A fitted model's guesses for possibly hypothetical materials.

We ran ML-r²SCAN+rVV10 on the (100) surface of Lu4GeSb2Se (P2/m) and found that its tensile surface stress averaged over directions is 1.00 N/m. We ran ML-DFT (r2SCAN) on the (011) surface of CuGaSeS (I212121) and found that its tensile surface stress averaged over directions is 0.10 N/m. We ran ML-r²SCAN+rVV10 on the (100) surface of Ba2GeTe4 (P21/m) and found that its tensile surface stress averaged over directions is 0.16 N/m. We ran ML-DFT (r2SCAN) on the Pd₂ErSi₂(101) surface (I4/mmm, #139) and found that its tensile surface stress averaged over directions is 0.70 N/m. We ran ML-r²SCAN+rVV10 on the NiZnY₂Se₅(001) surface (Pm, #6) and found that its tensile surface stress averaged over directions is 0.64 N/m. We ran ML-DFT (r2SCAN) on the Ni₃MnGe₂(10-1) surface (P2₁/m, #11) and found that its tensile surface stress averaged over directions is 2.70 N/m. When the RhLaB₄(010) surface (Pbam, #55) is calculated with ML-DFT (r2SCAN), the tensile surface stress averaged over directions is 1.72 N/m. We ran ML-DFT (r2SCAN) on the Cu₆Al₁₇Y₇(110) surface (I422, #97) and found that its tensile surface stress averaged over directions is 1.34 N/m. When the (110) face of Sr₂TiO₄ (strontium orthotitanate) (Pnma, #62) is calculated with ML-DFT (r2SCAN), the tensile surface stress averaged over directions is 0.07 N/m. When the As₂O₅P(001) surface (I4₁/amd, #141) is calculated with ML-DFT (r2SCAN), the tensile surface stress averaged over directions is 0.22 N/m. We ran ML-DFT (r2SCAN) on the α-SrGeP₂O₈(311) surface and found that its tensile surface stress averaged over directions is 1.24 N/m. We ran ML-DFT (r2SCAN) on the (31-2) surface of CoPd (C2/m) and found that its tensile surface stress averaged over directions is 1.78 N/m. We ran ML-DFT (r2SCAN) on the (10-11) surface of Ca3GeN3 (R-3) and found that its tensile surface stress averaged over directions is 0.10 N/m. When the (100) face of Na₃Sb (sodium antimonide) (Pmmn, #59) is calculated with ML-DFT (r2SCAN), the tensile surface stress averaged over directions is 0.38 N/m. When the SrNa₂Br₄(100) surface (Pnma, #62) is calculated with ML-DFT (r2SCAN), the tensile surface stress averaged over directions is 0.01 N/m. We ran ML-DFT (r2SCAN) on the Ni₂EuAs₂(001) surface (P4/nmm, #129) and found that its tensile surface stress averaged over directions is 1.21 N/m.